crystal, space group, system, method, remark, result
amorphous lanthanum titanium yttrium oxynitride (La0.52Ti0.4Y0.08O1.236N0.309), -, -, ML-r²SCAN+rVV10, a learned potential made the glass, Young's modulus of elasticity 94 GPa
amorphous As46In14Se40, -, -, ML-r²SCAN+rVV10, a learned potential made the glass, Young's modulus of elasticity 24.7 GPa
CaGd2O4, No. 63, -, ML-r²SCAN, -, estimated band gap 3.33 eV
amorphous Si5As3Se84S8, -, -, ML-HSE, a learned potential made the glass, estimated band gap (tail states excluded) 2.31 eV
Ba3YTe4, P4/mmm, -, ML-r²SCAN, -, heat of formation -1.94 eV atom⁻¹
CaBe2CrN4, No. 148, -, ML-HSE, -, estimated band gap 2.48 eV
La2PdSb2, No. 186, -, ML-r²SCAN+rVV10, -, incompressibility 71 GPa
HgBe3Se4, P-43m, temperature: 300, ML-r²SCAN+rVV10, -, "Tr(κ_L)/3 of the isotopically pure material at 300 K (BTE, r2SCAN functional) 7.4 W/m-K"
film of NiSi2 on F-terminated diamond(001), -, -, ML-r²SCAN, -, interface energy -2.99 J/m2
Si1−xGex (x = 0.1875)/Ga1−xSnx (x = 0.125) (substrate: Ge(001)), -, -, ML-HSE06+SOC, this method failed a lab check, valence band lineup (first layer measured from the second layer) -0.49 eV
film of Mg2Er on c-BN(001), -, -, ML-r²SCAN, -, interface energy 2.28 J/m2
(11-2) Ag2Cu7Al3O6 surface, No. 12, -, ML-r²SCAN, -, work function 4.70 eV
ScVO4(110) with a CaTiO3(010) overlayer, -, -, ML-r²SCAN+rVV10 with HSE06 band edges, -, valence band lineup (film measured from the substrate) 0.82 eV
amorphous Al0.56Si0.44Ox, -, -, ML-r²SCAN, a learned potential made the glass, static k value 6.06
Ba4La3F17, No. 1, -, ML-r²SCAN and HSE06, -, clamped-ion dielectric permittivity ε(∞) 2.44
amorphous Te51Sr49 oxynitride with 12% N, -, -, ML-r²SCAN, a learned potential made the glass, ΔE_f -2.02 eV atom⁻¹
Ni2HfO5, No. 2, -, ML-r²SCAN+U, -, effective mass of electrons 2.47 mₑ
Sc5Ru19P12, No. 166, "neutral phosphorus vacancy defect (Vac_{P}), P-rich", ML-r²SCAN, -, E_form 3.87 eV
InFe24Ge8, P4/mmm, (102) surface, ML-r²SCAN, -, specific surface energy 1.79 J/m2
Be3Sn/amorphous SiO2, -, -, ML-r²SCAN, a learned potential made the glass; this method failed a lab check, metal gate effective work function 4.01 eV
LaxBi1−xScO3 (x = 0.5)/SrHfxTi1−xO3 (x = 0.25) (substrate: SrTiO3(001)), -, -, an ML model of a dielectric-dependent hybrid+SOC, this method failed a lab check, conduction band lineup (second layer measured from the first layer) -0.94 eV
AlSb/MgS1−xTex (x = 0.375) (substrate: AlSb(001)), -, -, ML-HSE06+SOC, this method failed a lab check, valence band lineup (first layer measured from the second layer) 1.36 eV
Cs6MoP4, P63mc, (10-10) surface, ML-r²SCAN+rVV10, -, specific surface energy 0.26 J/m2
(010) AcWO4Cl surface, No. 14, -, ML-r²SCAN+rVV10, -, VBM depth below vacuum 7.84 eV
C6H11WO3S, C2, -, ML-r²SCAN+rVV10, -, effective mass of electrons 8.5 mₑ
La5Bi11O24, No. 1, -, ML-r²SCAN, -, effective mass of electrons 1.17 mₑ
Pd2AgGa8, No. 12, -, ML-r²SCAN, -, Drude plasma frequency 5.35 eV
BaBi2H12, No. 1, -, ML-r²SCAN+rVV10, -, shear modulus 5.8 GPa
(021) LaAu surface, No. 62, -, ML-r²SCAN, -, work function 2.86 eV
AgZn2AlTe4, No. 121, "antisite zinc on the silver sublattice (Zn_{Ag}), in the growth that favours it most", ML-r²SCAN+rVV10 with HSE06 band edges, further charges may be stable, E_form (E_F at midgap) 0.52 eV
(10-12) Ga5Ru2Pt3 surface, No. 194, -, ML-RPBE, -, RPBE E_ad(CO) -1.63 eV
NaAgPd2F6, No. 157, -, ML-r²SCAN, -, effective mass of holes 6.3 mₑ